Estimated by a model fitted to DFT

* R-3m Bi(0001) on Pm-3m TmMg(110): surrogate r2SCAN+rVV10 interfacial work of separation 1.48 J/m^2
* film of rhombohedral B13C2(01-12) on γ-Ca2GeO4(010): surrogate r2SCAN+rVV10 (remark: this method failed a lab check: work of separation) interfacial work of separation 1.92 J/m^2
* film of Fe2P-type palladium silicide (0001) on CrSi2-type tantalum digermanide (0001): surrogate r2SCAN+rVV10 interfacial work of separation 2.9 J/m^2
* film of orthorhombic platinum digermanide (110) on cubic zinc telluride (111)B: surrogate r2SCAN+rVV10 (remark: this method failed a lab check: work of separation) interfacial work of separation 0.72 J/m^2
* film of tetragonal Ta4N5(100) on C11b TaNi2(001): surrogate r2SCAN+rVV10 interfacial work of separation 3.38 J/m^2
* film of body-centered cubic potassium(110) on titanium disilicide (010) [Cmcm]: surrogate r2SCAN+rVV10 interfacial work of separation 1.11 J/m^2
* film of tetragonal Ga2AsP(001) [zincblende (100)] on half-Heusler YNiSb(100): surrogate r2SCAN+rVV10 interfacial work of separation 1.53 J/m^2
* film of cubic iridium(100) on cubic germanium(100): surrogate r2SCAN+rVV10 (remark: this method failed a lab check: work of separation) interfacial work of separation 3.55 J/m^2
* P4/mmm TaRu(101) on P4/mbm Hf3Ge2(100): surrogate r2SCAN+rVV10 interfacial work of separation 3.73 J/m^2
* film of cubic iron(II,III) oxide (111) on cubic Pd3Sn(111): surrogate r2SCAN+rVV10 interfacial work of separation 1.95 J/m^2
* Fm-3m Co2MnSn(100) on R3m BaTiO3(11-20): surrogate r2SCAN+rVV10 (remark: this method failed a lab check: work of separation) interfacial work of separation 1.7 J/m^2
* film of hexagonal tungsten mononitride (10-12) on hexagonal SrAgP(10-12): surrogate r2SCAN+rVV10 (remark: this method failed a lab check: work of separation) interfacial work of separation 2.73 J/m^2
* film of cubic ruthenium aluminide (100) on monoclinic hafnium oxide (11-1): surrogate r2SCAN+rVV10 (remark: this method failed a lab check: work of separation) interfacial work of separation 2.19 J/m^2
* film of cubic MgAu(110) on α-Al(100): surrogate r2SCAN+rVV10 interfacial work of separation 1.91 J/m^2
* Fm-3m ZrC(100) on R-3m NaInSe2(11-20): surrogate r2SCAN+rVV10 (remark: this method failed a lab check: work of separation) interfacial work of separation 0.7 J/m^2
* film of cubic rubidium sulfide (111) on tetragonal Sr3Ti2O7(001): surrogate r2SCAN+rVV10 interfacial work of separation 0.28 J/m^2